Machine-learning estimates, not calculations

At the estimated HSE06 level, Ti at a site normally held by Si paired with Ti occupying one C site at nearest-neighbour distance in 4H-SiC shows a binding energy (positive if they attract) (Fermi level at mid-gap) of 0.47 eV.